Machine-learning estimates for real and hypothetical materials

formula, space group, functional, enthalpy of formation [eV/atom]
monoclinic Ba₆InPtAg₂, P2₁/c, ML-r²SCAN, -0.39
monoclinic Ba₂GaSnP, P2₁/m, ML-r2SCAN+rVV10, -0.90